Calculated results with some random noise added

Q: What does approximate HSE06 give for a complex of barium in place of one hafnium atom and lutetium at a hafnium site in monoclinic HfO2 in P21/c (remark: the host may rearrange around Ba_Hf–Lu_Hf(0); the host may rearrange around Ba_Hf–Lu_Hf(-1))?
A: The (0/-1) level measured from the valence band maximum is 1.6 eV.